ML-r2SCAN+rVV10 predicts that amorphous As20Ag31Se49 (remark: a learned potential made the glass) has a tensile modulus of 29.5 GPa.

ML-r2SCAN+rVV10 gives melt-quenched amorphous SiBON (34.5 at.% Si, 4.7 at.% B, 30.4 at.% O and 30.4 at.% N) (remark: a learned potential made the glass) a tensile modulus of 150 GPa.

ML-r2SCAN+rVV10 predicts that melt-quenched amorphous tantalum hafnium oxide (Hf/(Ta+Hf) = 0.34) (remark: a learned potential made the glass) has a tensile modulus of 106 GPa.

ML-r2SCAN+rVV10 predicts that amorphous Nb62Cr38 oxide (remark: a learned potential made the glass) has a tensile modulus of 58 GPa.

ML-r2SCAN+rVV10 predicts that melt-quenched amorphous HfSiYON (21.8 at.% Hf, 9.8 at.% Si, 6 at.% Y, 43.1 at.% O and 19.4 at.% N) (remark: a learned potential made the glass) has a tensile modulus of 138 GPa.

ML-r2SCAN+rVV10 predicts that melt-quenched amorphous barium lanthanum oxide (La/(Ba+La) = 0.41) (remark: a learned potential made the glass) has a tensile modulus of 45.8 GPa.

ML-r2SCAN+rVV10 predicts that melt-quenched amorphous boron silicon aluminum oxide (Si/(B+Si+Al) = 0.42, Al/(B+Si+Al) = 0.16) (remark: a learned potential made the glass) has a tensile modulus of 48.7 GPa.

ML-DFT (r2SCAN) gives amorphous Fe68B27Ta5 (remark: a learned potential made the glass; the modulus is about 15% above a fully relaxed glass's) a tensile modulus of 195 GPa.